Surrogate-model predictions for known or invented materials

formula & symmetry & theory & electronic dielectric constant \\
\hline
Al₆O₁₂W & R3̄, #148 & ML-r²SCAN & 3.87 \\